These calculated values have been blurred a little, so none is exact.

In the case of Be in place of Al or Ga at the interface of AlAs on GaAs(001) (1.56×10¹⁴ per cm²), the energy difference ΔE (Ga site in the bulk-like region of GaAs minus main interfacial site) from approximate HSE06 hybrid DFT is -0.1 eV.
The predicted pairing energy for neutral pair from neutral constituents (positive = bound) for a zirconium atom occupying a hafnium lattice site next to a vacancy on the hafnium sublattice in monoclinic hafnia (P21/c) (remark: the host may rearrange around Zr_Hf–v_Hf(0); the host may rearrange around v_Hf(0)), using approximate HSE06 hybrid DFT, is about -0.05 eV.
Approximate r2SCAN+rVV10 with HSE06 band edges | a Te2SO7(010) [Pmn21]/GeO2(100) [P42/mnm] stack | conduction band offset Ec(Te2SO7) − Ec(GeO2) | -0.4 eV
Going by approximate HSE06 hybrid DFT, the three-dimensional migration energy for Ag_i migration in calcium fluoride (Fm-3m, fluorite-type, charge state 0, unpaired electrons: 1) should be about 0.92 eV.
Note that the approximate r2SCAN+rVV10 with HSE06 band edges conduction band offset Ec(Nb2O5) − Ec(TeO2) for a Nb2O5(111) [C2/c]/TeO2(110) [P41212] stack is about -1.1 eV.
